Compound	Space group	Case	Method	Remark	Result
GaSb/In$_{0.5}$Al$_{0.1875}$Ga$_{0.3125}$As heterojunction on a (001) GaSb substrate	-	-	ML-HSE06+SOC	this method failed a lab check	valence band offset E$_v$(GaSb) − E$_v$(In$_{0.5}$Al$_{0.1875}$Ga$_{0.3125}$As) 0.50 eV
(110) YS$_2$ surface	P2$_1$/c	-	ML-r2SCAN+rVV10	-	specific surface energy 0.85 J/m²
Sc6SiTe5	C2/m	Si and Sc on each other's sites, charge: 0	ML-r2SCAN meta-GGA	-	formation energy of a close antisite pair 5.51 eV
(011) PbLiF$_3$ surface	Cmcm	-	ML-r2SCAN+rVV10	-	specific surface energy 0.48 J/m²
LiBa$_2$CsP$_2$	Pbca	-	ML-LAK	-	enthalpy of formation -0.90 eV/atom
Ga$_5$ZnSc	P4/mmm	-	ML-r2SCAN meta-GGA	-	rigidity modulus 22.3 GPa
Cr$_9$Ti$_8$S$_{18}$	Cmmm	-	ML-r2SCAN meta-GGA	-	plasma energy 1.55 eV
BaH$_2$O	P4/nmm	-	ML-r2SCAN meta-GGA	without LO-TO splitting	top zone-centre optical mode 2850 cm-1